| Compound | Space group | Case | Functional | Remark | Result |
|---|---|---|---|---|---|
| As2SeTe2 | #14 | N replacing Se | ML-HSE06 hybrid DFT | further charges may be stable | (0/−1) charge transition level above the VBM 0.22 eV |
| Ca3Y on amorphous HfO2 with 2 O/nm² between them | - | - | ML-r2SCAN meta-GGA | a learned potential made the glass | unrelaxed W_ad 3.39 J/m^2 |